Rough figures, taken from calculations and perturbed at random

- o-hafnium oxide (#29), Ta-on-Hf substitution (TaHf): approximate HSE (remark: some electrons of Ta_Hf(-4) may be the host's own; some electrons of Ta_Hf(-5) may be the host's own; Ta_Hf(-5) may not be converged) charge-state transition level (-4/-5) referenced to the VBM 5.61 eV